Within ML-r²SCAN, TiTe in P6̄2c is found to have a modulus of elasticity in shear of 49 GPa. Within ML-r²SCAN, Hf3Ga2Sb in Pbcm is found to have a modulus of elasticity in shear of 70 GPa. RbMgAlP₂ in P2/c was studied in ML-r²SCAN, where its modulus of elasticity in shear equals 24.7 GPa. Cu₆AgIn in P6̄m2 was studied in ML-r²SCAN, where its modulus of elasticity in shear equals 40.2 GPa. MnV₁₁N₆ in Cm was studied in ML-r²SCAN, where its modulus of elasticity in shear equals 141 GPa. LaLu₆In₅O₁₈ in Cm was studied in ML-r²SCAN, where its modulus of elasticity in shear equals 60 GPa. Y₂Al₃Sn₈Pd₃ in Pmmn was studied in ML-r²SCAN, where its modulus of elasticity in shear equals 37.0 GPa. Co2In2O7 in Fd-3m was studied in ML-r²SCAN, where its modulus of elasticity in shear equals 110 GPa.